Rough figures, taken from calculations and perturbed at random

Substitutional Ga on the As sublattice paired with N at an As site in zinc-blende GaAs was studied in approximate HSE06, where its binding energy of the pair in charge state -2 equals -0.02 eV.

B on Si's site next to interstitial K in α-quartz SiO2 was studied in approximate HSE06, where its binding energy in the neutral charge state equals 6.63 eV.

A V_B vacancy paired with a H atom at an interstitial site in cubic BN was studied in approximate HSE06, where its association energy for v_B(-1) + H_i(+1) → v_B–H_i(0) equals 5.77 eV.

Within approximate HSE06, a complex of Al at a Ti site and Mg substituting for Ti in anatase TiO2 (remark: the host may rearrange around Al_Ti–Mg_Ti(+1); a lower state of Al_Ti–Mg_Ti(+1) may be missing; the host may rearrange around Mg_Ti(+1)) is found to have an energy gain upon Al_Ti(0) + Mg_Ti(+1) → Al_Ti–Mg_Ti(+1) of 1.74 eV.